Machine-learning estimates, not calculations

ML-estimated r²SCAN+rVV10 run on film of LaZn5(10-10) on Ti3B4(001) finished: work of separation per unit area = 2.92 J/m^2
ML-estimated r²SCAN+rVV10 run on film of Zr3AlN(010) on ZrW2(111) finished: work of separation per unit area = 4.71 J/m^2
ML-estimated r²SCAN+rVV10 run on film of Mo3Ge(111) on Hf2S(10-10) finished: work of separation per unit area = 3.09 J/m^2
ML-estimated r²SCAN+rVV10 run on Fd-3m HfMo2(111) on Fd-3m Si(100) (remark: this method failed a lab check: work of separation) finished: work of separation per unit area = 4.42 J/m^2
ML-estimated r²SCAN+rVV10 run on Im-3m W(111) on P-3m1 MgBe2N2(0001) (remark: this method failed a lab check: work of separation) finished: work of separation per unit area = 1.56 J/m^2
ML-estimated r²SCAN+rVV10 run on Mo(110) on Li-ended LiAlO2(101) (γ-LiAlO2 structure) (remark: this method failed a lab check: a work of adhesion's change between two substrates) finished: interface separation energy = 0.9 J/m^2
ML-estimated r²SCAN+rVV10 run on film of Ta6S(100) on ferroelectric orthorhombic ZrO2(100) (remark: this method failed a lab check: work of separation) finished: work of separation per unit area = 2.26 J/m^2
ML-estimated r²SCAN+rVV10 run on film of SrS2(112) on CoO(100) finished: work of separation per unit area = 1.07 J/m^2
ML-estimated r²SCAN+rVV10 run on film of Ir(100) on NdMg2(100) finished: work of separation per unit area = 4.38 J/m^2
ML-estimated r²SCAN+rVV10 run on P4/nmm PrSF(001) on P63/mmc MoSe2(0001) finished: work of separation per unit area = 0.32 J/m^2
ML-estimated r²SCAN+rVV10 run on film of ScS(100) on Ba2ZrS4(001) (remark: this method failed a lab check: work of separation) finished: work of separation per unit area = 0.71 J/m^2
ML-estimated r²SCAN+rVV10 run on Fd-3m NdMg2(111) on R-3 ZnTiO3(0001) (remark: this method failed a lab check: work of separation) finished: work of separation per unit area = 2.27 J/m^2
ML-estimated r²SCAN+rVV10 run on Fm-3m NdS(100) on Cmce Ga(111) finished: work of separation per unit area = 1.28 J/m^2
ML-estimated r²SCAN+rVV10 run on Mg(0001) on PbO(001) (remark: this method failed a lab check: a work of adhesion's change between two substrates) finished: interface separation energy = 0.32 J/m^2
ML-estimated r²SCAN+rVV10 run on film of Bi4Se3(0001) on AlSb(111)B (remark: this method failed a lab check: work of separation) finished: work of separation per unit area = 0.48 J/m^2
ML-estimated r²SCAN+rVV10 run on I41md NbP(001) on Im-3m Ta(110) finished: work of separation per unit area = 4.9 J/m^2
ML-estimated r²SCAN+rVV10 run on film of Ta5N6(0001) on PdGe(101) finished: work of separation per unit area = 2.82 J/m^2
ML-estimated r²SCAN+rVV10 run on film of Ti5Si4(101) on TaTe4(100) finished: work of separation per unit area = 1.61 J/m^2
ML-estimated r²SCAN+rVV10 run on Im-3m Li(110) on I4/mmm ZrH2(101) finished: work of separation per unit area = 1.42 J/m^2
ML-estimated r²SCAN+rVV10 run on film of Pt(110) on RbLuSe2(10-14) (remark: this method failed a lab check: work of separation) finished: work of separation per unit area = 1.56 J/m^2
ML-estimated r²SCAN+rVV10 run on film of NdCd(100) on ZrPtGe(100) finished: work of separation per unit area = 3.7 J/m^2
ML-estimated r²SCAN+rVV10 run on film of ZnTe(110) on AlNbO4(110) finished: work of separation per unit area = 0.62 J/m^2
ML-estimated r²SCAN+rVV10 run on film of HfRu(110) on KLaTe2(10-14) (remark: this method failed a lab check: work of separation) finished: work of separation per unit area = 1.43 J/m^2
ML-estimated r²SCAN+rVV10 run on film of Sb2Te(0001) on ZrSi2(021) finished: work of separation per unit area = 0.81 J/m^2
ML-estimated r²SCAN+rVV10 run on Li(110) on Li2O(111) (remark: this method failed a lab check: a work of adhesion's change between two substrates) finished: interface separation energy = 0.39 J/m^2
ML-estimated r²SCAN+rVV10 run on Cu3Au(111) on Li2SiO3(100) (lithium metasilicate structure) (remark: this method failed a lab check: a work of adhesion's change between two substrates) finished: interface separation energy = 0.56 J/m^2
ML-estimated r²SCAN+rVV10 run on film of TiTc(110) on FePt(001) finished: work of separation per unit area = 5.06 J/m^2
ML-estimated r²SCAN+rVV10 run on I4/mcm Co2B(110) on Cmcm ScSi(010) finished: work of separation per unit area = 3.99 J/m^2
ML-estimated r²SCAN+rVV10 run on film of LiTa3O8(110) on Cu2O(110) finished: work of separation per unit area = 0.8 J/m^2
ML-estimated r²SCAN+rVV10 run on Pnma Ni2Ge(100) on Fm-3m Pd(110) finished: work of separation per unit area = 3.92 J/m^2
ML-estimated r²SCAN+rVV10 run on film of Zr3GeO8(001) on KHgF3(100) finished: work of separation per unit area = 1.33 J/m^2
ML-estimated r²SCAN+rVV10 run on film of ScS(100) on PdHg(110) finished: work of separation per unit area = 1.36 J/m^2